Formula; Functional; Valence offset (film less substrate) [eV]
tetragonal LaCuOS(001)/cubic Mg₂Sn(110), fit 4; ML-r2SCAN+rVV10 with HSE06 band edges; -1.22